ML-r2SCAN gives amorphous 63.3SiO₂–23.7GeO₂–6.8Al₂O₃–6.2Y₂O₃ (mol%) (remark: a learned potential made the glass) a static dielectric constant ε_0 of 5.86. ML-r2SCAN predicts that amorphous SiO2/HfO2 with an oxide layer of 50% Po and 50% Na, at 10.9×10¹⁴ cations/cm² (remark: a learned potential made the glass; this method failed a lab check; the HfO2 is largely crystalline) has a ΔV_T of -1.287 V. ML-r²SCAN+U+rVV10 gives Mn5 O12 Ti1 (C2/m) an estimated band-gap energy of 1.90 eV. ML-r²SCAN, quasi-harmonic to first order predicts that Na2SrSi4 (Immm) has an average linear CTE at room temperature (r2SCAN) of 25.0 10⁻⁶/K. ML-r2SCAN gives Na2U2Ti2O9 (P-1) an ε_∞ of 5.52. ML-HSE06 predicts that CuMg20MnO24 (P2/m) has an estimated band-gap energy of 1.78 eV. ML-r2SCAN predicts that amorphous 69.3HfO₂–25.5Ga₂O₃–5.2Al₂O₃ (mol%) (remark: a learned potential made the glass) has a static dielectric constant ε_0 of 15.2. ML-r2SCAN predicts that ordered ZnSi₀.₅Ge₀.₅As₂ (I-4) has a CBM effective mass of 0.217 m0. ML-r2SCAN gives lithium selenide (P1) (remark: without LO-TO splitting) a maximum zone-center phonon frequency (no LO-TO splitting) of 408 cm^-1. ML-RPBE gives the (101) surface plane of Ag1 In1 S4 Sn1 (Imma) an E_ads(O) from RPBE of 1.59 eV. ML-r2SCAN predicts that Ti2In9Ni2IrRh7 (Cmcm) has an E_f of -0.47 eV atom⁻¹. ML-r2SCAN gives Co2 Cs1 O9 Sc3 Zr1 (P3m1) a m_h of 12.4 m0.